tetragonal Nb19Si4Sn3Rh8 (space group P4/mmm, tetragonal) / ML-r²SCAN / E_coh: 6.21 eV/atom
tetragonal CuGaSiRe4 (space group I-4, tetragonal) / ML-r²SCAN+rVV10 / E_coh: 6.32 eV/atom
C10H8CuN10 (space group P21/c) / ML-r²SCAN+rVV10 / E_coh: 4.92 eV/atom
orthorhombic Ni8Ge2B3 (space group Pmmn, orthorhombic) / ML-r²SCAN / E_coh: 5.16 eV/atom
tetragonal Al2PtRhFe (space group P4/nmm, tetragonal) / ML-r²SCAN / E_coh: 5.36 eV/atom
Y3AsO7 (space group P-1) / ML-r²SCAN / E_coh: 6.35 eV/atom
monoclinic AgScI4O12 (space group P2_1/c, monoclinic) / ML-r²SCAN+rVV10 / E_coh: 3.52 eV/atom
monoclinic MoNa2Se4O12 (space group C2/c, monoclinic) / ML-r²SCAN / E_coh: 4.07 eV/atom
I2O5 (space group P21/c) / ML-r²SCAN+rVV10 / E_coh: 2.75 eV/atom
tetragonal Ni10TbSi2 (space group P4/mmm, tetragonal) / ML-r²SCAN / E_coh: 5.01 eV/atom
orthorhombic Pd2GeTeS2 (space group Cmc2_1, orthorhombic) / ML-r²SCAN / E_coh: 3.69 eV/atom
monoclinic FeReGe (space group Pm, monoclinic) / ML-r²SCAN / E_coh: 5.28 eV/atom
La2FeIrIn2N2 (space group P-4m2) / ML-r²SCAN / E_coh: 5.02 eV/atom
YGaCu5Sn (space group P3) / ML-r²SCAN / E_coh: 3.96 eV/atom
tetragonal Ni8Hf (space group I4/mmm, tetragonal) / ML-r²SCAN+rVV10 / E_coh: 5.24 eV/atom
Hg3O2S (space group Imm2) / ML-r²SCAN+rVV10 / E_coh: 2.17 eV/atom
Tm5Ti2S2 (space group Cmce) / ML-r²SCAN / E_coh: 5.08 eV/atom
hexagonal HgBe5MgS7 (space group P6_3/m, hexagonal) / ML-r²SCAN+rVV10 / E_coh: 4.15 eV/atom
K2UZrO6 (space group Fm-3m) / ML-r²SCAN / E_coh: 6.13 eV/atom
Ta3Hf2B6 (space group P-62m) / ML-r²SCAN / E_coh: 7.55 eV/atom
tetragonal ZnMn3Sr2Ge4 (space group P-4m2, tetragonal) / ML-r²SCAN / E_coh: 3.48 eV/atom
monoclinic Sn24Ta11Li (space group C2, monoclinic) / ML-r²SCAN / E_coh: 4.65 eV/atom
rhombohedral CrInZnSi (space group R3m, rhombohedral) / ML-r²SCAN / E_coh: 2.94 eV/atom
monoclinic Al4BAs3Ru4 (space group C2/m, monoclinic) / ML-r²SCAN+rVV10 / E_coh: 5.26 eV/atom